## Ca₃SnO in Pm3̄m, Zn(O)
ML-HSE06 hybrid DFT results
remark: further charges may be stable
(+1/0) level relative to the valence band maximum: 0.03 eV

## ScTi₂Mn₂ZnNiO₁₂ in P4̄2m, F(O)
ML-HSE06 hybrid DFT results
remark: further charges may be stable
(+1/0) level relative to the valence band maximum: 1.66 eV

## Sr3BiN in Pm-3m, La on Sr's site
ML-HSE06 hybrid DFT results
remark: further charges may be stable
(+1/0) level relative to the valence band maximum: 0.92 eV

## ScAlCO in P63mc, N on C's site
ML-DD-RSH-CAM results
remark: further charges may be stable
(+1/0) level relative to the valence band maximum: 2.37 eV

## MoTe₂ in P6̄m2, Hᵢ
ML-r2SCAN+rVV10 with HSE06 band edges results
remark: further charges may be stable
(+1/0) level relative to the valence band maximum: 0.98 eV

## MgIn₂S₄ in C222₁, In(Mg)
ML-r2SCAN with HSE06 band edges results
remark: further charges may be stable
(+1/0) level relative to the valence band maximum: 2.74 eV

## CsSbH₂Cl₈ in P1̄, O(Sb)
ML-HSE06 hybrid DFT results
remark: further charges may be stable
(+1/0) level relative to the valence band maximum: 1.28 eV

## Zn2GaS2N in Cmc21, Si on Ga's site
ML-r2SCAN with HSE06 band edges results
remark: further charges may be stable
(+1/0) level relative to the valence band maximum: 3.10 eV